# Estimates from a network trained on simulations for known or invented materials

When ScCoNiGa (space group F-43m) is calculated with ML-r2SCAN, the reflectance (dip in reflectance) is 39.4 %.

We ran ML-r²SCAN with spin–orbit coupling on AlAg10SnPd2F23 (space group P-1) and found that its conduction spin splitting is 0.0 meV.

When V3B2Mg (space group P63/mmc) is calculated with ML-r2SCAN, the width of hyperbolic range is 0.000 eV.

When PdAgGa (space group Pnma) is calculated with ML-r2SCAN, the least unscreened plasma energy over polarisations is 5.18 eV.

When Ti2InSb2W3 (space group I4cm) is calculated with ML-r2SCAN, the longitudinal sound speed is 4.11 km/s.

We ran ML-r2SCAN on La3Os2Al2 (space group Immm) and found that its magnetic moment is 0.000 μB per atom.

When the (30-1) surface of Ca2MgAl2Ge3O12 (space group P-1) (from the bulk band edges) is calculated with ML-r2SCAN, the electron affinity is 3.10 eV.

We ran ML-r²SCAN+rVV10 on Fr3Y3PaS8 (space group R-3m) and found that its estimated least direct gap is 0.49 eV.

When RbF (space group Pm-3m) is calculated with ML-r²SCAN shifted to the HSE06 gap, the refractive index at 589 nm is 1.49.

We ran ML-r²SCAN with spin–orbit coupling on Sr(BF4)F (space group C2/c) and found that its valence spin splitting is 0.00 meV.

When Zr6Ni5Ru (space group Cmmm) is calculated with ML-r2SCAN, the elastic constant (C12) is 113 GPa.

When BaZnGe (space group P63/mmc) is calculated with ML-r2SCAN, the wavelength (dip in reflectance) is 520 nm.

When Hf2Mg3GaCu3Ge5 (space group Amm2) is calculated with ML-r2SCAN, the reflectance (550 nm) is 53.3 %.

When LaPt6Zn4 (space group P-6m2) is calculated with ML-r2SCAN, the absorption of a small sphere in water (700 to 1350 nm) is 4.77 μm²/μm³.

When Co2NiSc3 (space group P4/mmm) is calculated with ML-r2SCAN, the interband ε2 (3 eV) is 15.1.

We ran ML-r2SCAN on Y2Mg3Be21Cu2S28 (space group C2) and found that its strongest infrared line is 512 cm-1.